Predictions of a model fitted to DFT for known or invented materials (not calculations).

| Compound | Space group | Theory | Real part of the dielectric function at 633 nm |
|---|---|---|---|
| hexagonal Al2 La1 Os3 | #191 | ML-DFT-r2SCAN | -8.9 |
| monoclinic As2 C1 Nb6 | #12 | ML-DFT-r2SCAN | 2.5 |
| monoclinic Ag1 Ga4 Mg1 | #12 | ML-DFT-r2SCAN | -30.1 |
| tetragonal Cu1 Ge3 Pd4 Y2 | #115 | ML-DFT-r2SCAN | -5.4 |